Rough figures, taken from calculations and perturbed at random

We ran approximate HSE06 on Ca replacing a Zr atom next to substitutional Sr on the Zr sublattice in m-ZrO2 (remark: the host may rearrange around Ca_Zr–Sr_Zr(-2); the host may rearrange around Sr_Zr(0)) and found that its binding energy (positive if they attract) (Ca_Zr(-2) + Sr_Zr(0) → Ca_Zr–Sr_Zr(-2)) is 1.1 eV. When C migration by the interstitial mechanism in Si2N2O [Cmc21] (orthorhombic, charge -2) is calculated with approximate r2SCAN, the diffusion barrier (along [0 0 1]) is 2.21 eV. When the nearest-neighbour configuration of the Hf-on-Al substitution and Zr substituting for Al in sapphire (Al2O3) is calculated with approximate HSE06, the E(-1/-2) − E_VBM is 7.51 eV. When Zn replacing a Sn atom beside Sb in place of one Sn atom in rutile SnO2 [P42/mnm] is calculated with approximate HSE06, the ε(0/-1) referenced to the valence band edge is 1.1 eV. We ran approximate HSE06 on a single Hf vacancy next to Zr substituting for Hf in monoclinic HfO2 (remark: the host may rearrange around Zr_Hf–v_Hf(+1); a lower state of Zr_Hf–v_Hf(+1) may be missing; the host may rearrange around Zr_Hf–v_Hf(0)) and found that its energy of the +1/0 transition above the valence band top is 0.96 eV. We ran approximate HSE06 on a nearest-neighbor pair of silicon on the yttrium site and calcium substituting for yttrium in cubic Y2O3 [Ia-3] (remark: the host may rearrange around Ca_Y–Si_Y(+2)) and found that its E_C − ε(+2/+1) is 5.03 eV. We ran approximate HSE06 on the nearest-neighbour configuration of F at a site normally held by O and Ag on the Zn sublattice in wurtzite ZnO [P63mc] and found that its binding energy (positive if they attract) (Ag_Zn(0) + F_O(+1) → Ag_Zn–F_O(+1)) is 1.08 eV. We ran approximate HSE06 on Cl on S's site next to O on S's site in bulk 2H-MoS2 and found that its energy of the +1/0 transition below the conduction band bottom is 0.36 eV. When a nearest-neighbor pair of O at a C site and Mg replacing a C atom in diamond is calculated with approximate HSE06, the binding energy (positive if they attract) (Fermi level at the conduction band's bottom) is 3.48 eV. We ran approximate HSE06 on a nearest-neighbor pair of a Mg atom occupying a Ti site and a Mg_Ti substitution in rutile TiO2 (remark: sensitive to the host's soft mode; the host may rearrange around Mg_Ti–Mg_Ti(0)) and found that its binding energy in the neutral charge state is 0.78 eV. We ran approximate HSE06 on a V_O vacancy next to a H_i interstitial in HfZrO4 [Pc] (an ordered alloy) and found that its complex binding energy, v_O(-2) + H_i(-1) → v_O–H_i(-3) is 0.54 eV. We ran approximate HSE06 on the nearest-neighbour pair of the Ca_Ga substitutional defect and the Ca_Ga substitutional defect in wurtzite GaN (remark: the host may rearrange around Ca_Ga–Ca_Ga(+1)) and found that its defect-pair binding energy for Ca_Ga(0) + Ca_Ga(+1) → Ca_Ga–Ca_Ga(+1) is 0.92 eV. When a complex of In replacing a Sn atom and N in place of one O atom in tetragonal SnO is calculated with approximate HSE06, the defect-pair binding energy for In_Sn(-1) + N_O(-1) + 2 h⁺ → In_Sn–N_O(0) is 0.4 eV. When the F_C-V_C complex in 4H-SiC is calculated with approximate HSE06, the energy lowering upon pairing, F_C(+1) + v_C(+1) → F_C–v_C(+2) is 0.99 eV. We ran approximate HSE06 on an empty Mg lattice site and Sc occupying one Mg site on neighbouring sites in MgO [Fm-3m] and found that its E_C − ε(+1/0) is 5.86 eV. We ran approximate HSE06 on N on the O site paired with substitutional Ti on the Ga sublattice in β-Ga2O3 (remark: N_O–Ti_Ga(+4) may not be converged) and found that its ε(+4/+2) − E_V is 0.31 eV. When a vacancy of Si next to interstitial O in beta-Si3N4 is calculated with approximate HSE06 (remark: v_Si–O_i(-2) can rearrange into a lower defect; v_Si–O_i can rearrange into a lower defect), the (-2/-3) level measured from the valence band maximum is 3.06 eV. When a vacancy on the N site beside a Mg atom occupying an Al site in wurtzite AlN is calculated with approximate HSE06, the fixed-charge binding energy for Mg_Al(-1) + v_N(+3) → Mg_Al–v_N(+2) is 1.79 eV. When tin in place of one silicon atom next to an extra, interstitial oxygen atom in alpha-quartz SiO2 [P3221] is calculated with approximate HSE06, the +2/+1 level relative to the VBM is 0.92 eV. When the P_Se-V_Se complex in bulk 2H-WSe2 is calculated with approximate HSE06, the transition level for 0/-1 relative to the VBM is 0.8 eV. When the nearest-neighbour configuration of a vacancy left by a missing O atom and the Si_Ge substitutional defect in argutite (GeO2) is calculated with approximate HSE06, the E(+2/0) − E_VBM is 2.53 eV. We ran approximate HSE06 on the Ca_La-N_O complex in rhombohedral LaAlO3 [R-3c] (remark: the host may rearrange around Ca_La–N_O(0)) and found that its charge-neutral pair binding energy is 1.24 eV. When a vacancy on the Si sublattice paired with substitutional Bi on the Si site at nearest-neighbour distance in diamond cubic Si is calculated with approximate HSE06, the defect-pair binding energy for Bi_Si(+1) + v_Si(-1) → Bi_Si–v_Si(0) is 2.29 eV. We ran approximate HSE06 on substitutional Mo on the In site in the first coordination shell of Sn on the In sublattice in bixbyite In2O3 [Ia-3] and found that its complex binding energy with E_F at the conduction band's bottom is -0.34 eV.